Surrogate-model predictions

* silicon, interstitially diffusing As carrying total charge 0: ML-r2SCAN rate-limiting migration barrier 0.48 eV
* BN [F-43m], C_B-Fe_i pair: estimated HSE06 (remark: shallow levels aren't counted) +3/+2 thermodynamic level (from VBM) 0.68 eV